Machine-learning estimates, not calculations

* Si-I, Sb–Mn defect pair (Sb_Si–Mn_i): ML-predicted hybrid DFT (HSE06) (remark: shallow levels aren't counted) donor level (1+/0) above E_v 1.01 eV
* 4H-SiC, Se–Li defect pair (Se_Si–Li_i): surrogate hybrid DFT (HSE06) (remark: shallow levels aren't counted) double donor level (2+/1+) above E_v 1.29 eV
* theta-Al2O3, Hf–Ni defect pair (Hf_Al–Ni_i): ML-estimated hybrid DFT (HSE06) (remark: shallow levels aren't counted) acceptor level (0/1-) above E_v 5.62 eV
* monoclinic HfO2 [P21/c], Nb on Hf's site next to Nb on Hf's site: ML-hybrid DFT (HSE06) (remark: shallow levels aren't counted) donor level (1+/0) above E_v 3.73 eV
* ordered Hf0.5Zr0.5O2 [Pc, #7], Al–Sr defect pair (Al_Hf–Sr_Hf), an ordered alloy: ML-predicted hybrid DFT (HSE06) (remark: shallow levels aren't counted) transition level (1-/3-) above E_v 1.85 eV
* wurtzite ZnO [P63mc], Fe on Zn's site next to a vacancy of Zn: estimated hybrid DFT (HSE06) (remark: shallow levels aren't counted) acceptor level (0/1-) above E_v 1.05 eV